Machine-learning estimates, not calculations

ML-hybrid DFT (HSE06) predicts that C-vacancy-assisted migration of C-site La in silicon carbide (P6_3mc) (4H, q = -1) has a migration barrier of 4.88 eV.